Estimated by a model fitted to DFT

MoO3 (100) (Pnma) with a CaGe2O5 (100) (P-1) overlayer | ML-estimated r²SCAN+rVV10 | work of separation 0.52 J/m^2
CaTe (100) (Fm-3m) with a LaCuOS (001) (P4/nmm) overlayer | ML-estimated r²SCAN+rVV10 | work of separation 0.86 J/m^2
P-3m1 TiTe2(0001) on I4/mmm Bi2O2Se(112) | ML-estimated r²SCAN+rVV10 (remark: this method failed a lab check: work of separation) | work of separation 0.37 J/m^2
TbN (100) (Fm-3m) with a V6Si5 (010) (Ibam) overlayer | ML-estimated r²SCAN+rVV10 (remark: this method failed a lab check: work of separation) | work of separation 2.51 J/m^2
NdTe (100) (Fm-3m) with a ScB12 (110) (Fm-3m) overlayer | ML-estimated r²SCAN+rVV10 | work of separation 2.06 J/m^2
P42/mnm TaO2(110) on Fm-3m La(111) | ML-estimated r²SCAN+rVV10 | work of separation 2.44 J/m^2
ScPdSb (110) (F-43m) with an Ag2SiO3 (011) (P212121) overlayer | ML-estimated r²SCAN+rVV10 | work of separation 2.31 J/m^2
P-3m1 Ta2C(10-10) on Pm-3m ScPt(110) | ML-estimated r²SCAN+rVV10 | work of separation 3.65 J/m^2
BaAu2P4 (001) (Fddd) with a Ti2GaN (10-10) (P63/mmc) overlayer | ML-estimated r²SCAN+rVV10 (remark: this method failed a lab check: work of separation) | work of separation 1.8 J/m^2
PrN (100) (Fm-3m) with an YP (100) (Fm-3m) overlayer | ML-estimated r²SCAN+rVV10 (remark: this method failed a lab check: work of separation) | work of separation 0.91 J/m^2
NaBr (100) (Fm-3m) with a MnPt (001) (P4/mmm) overlayer | ML-estimated r²SCAN+rVV10 (remark: this method failed a lab check: work of separation) | work of separation 0.64 J/m^2
RuAl2 (111) (Fddd) with a Ba2SnO4 (001) (I4/mmm) overlayer | ML-estimated r²SCAN+rVV10 | work of separation 1.05 J/m^2